# Approximate values from a learned model for real and hypothetical materials (not simulated directly)

Compound & Method & Remark & per-atom formation energy [eV atom⁻¹] \\
\hline
amorphous As$_{36}$Fe$_{51}$Nb$_{13}$ alloy & ML-DFT (r2SCAN) & a learned potential made the glass & -0.08 \\
amorphous Ge20Sb22Se48Te10 & ML-r2SCAN+rVV10 & a learned potential made the glass & -0.13 \\
amorphous Sb37Ti26S32Se5 & ML-r2SCAN+rVV10 & a learned potential made the glass & -0.57 \\
a-C$_{56}$La$_{44}$ (ρ = 2.741 g/cm³) & ML-r2SCAN+rVV10 & a learned potential made the glass & -0.06 \\